# Learned estimates of DFT results

With ML-r2SCAN meta-GGA, we obtain for ZrOsB4 (zirconium osmium boride) (Pbam) a predicted electronic band gap of 0.00 eV. Calculations on a (11-20) slab of Fr3SrCuTe3 (francium strontium copper telluride) (R3m) with ML-r2SCAN+rVV10 yield an E_surf of 0.29 J/m2. With ML-r2SCAN+rVV10, quasi-harmonic to first order, we obtain for Sc3FeO (scandium iron oxide) (Pm-3m) a mean linear thermal expansion coefficient at 300 K from r2SCAN of 10.4 10⁻⁶/K. With ML-r2SCAN+rVV10, we obtain for bilayer CeSe2Br2 (remark: this method failed a lab check) a work of adhesion (Wad) of 0.234 J/m2. With ML-HSE06 + spin-orbit coupling, we obtain for the junction between In0.875Ga0.125As and Cd0.125Mg0.875S0.875Te0.125, pseudomorphic on Ge(110) (remark: this method failed a lab check) an Ec(Cd0.125Mg0.875S0.875Te0.125) - Ec(In0.875Ga0.125As) of 0.93 eV. With an ML model of a dielectric-dependent hybrid + spin-orbit coupling, we obtain for the junction between Ca0.5Pb0.5SnO3 and SrZrO3, pseudomorphic on SrTiO3(001) (remark: this method failed a lab check) an Ev(Ca0.5Pb0.5SnO3) - Ev(SrZrO3) of 1.29 eV. With an ML model of the study of adsorption in HSE06+D4 (starting from r2SCAN's structures), we obtain for the (101) Zr3CaSbO5 surface (Pnma) a H adsorption energy (HSE06+D4) of -1.04 eV. With ML-GGA-PBEsol, we obtain for Zn3Ti9O20 (zinc titanium oxide) (Cm) a bulk modulus B0 of 168 GPa.